ML estimates for real and hypothetical materials (not first-principles results).

We ran ML-r2SCAN+rVV10 on La6Si3Sn6Ru3Au4 in R3m and found that its lightness (L*) is 75.